# ML estimates for real and hypothetical materials (not simulated directly)

With ML-DFT-r2SCAN, we obtain for an isolated Po impurity in elemental iron (Fe) (space group Im-3m) a heat of solution from its element of 2.88 eV.
With ML-DFT-r2SCAN, we obtain for intermetallic Y2NiRh2 (space group Immm) a predicted band gap of 0.00 eV.
Calculations on bilayer CrO2F2 with ML-r2SCAN+rVV10 (remark: this method failed a lab check) yield a work of separation of 0.248 J/m².
Calculations on B2Ti3O9 (space group Pnma) with ML-DD-r2SCANH with spin-orbit coupling yield a predicted band gap of 4.64 eV.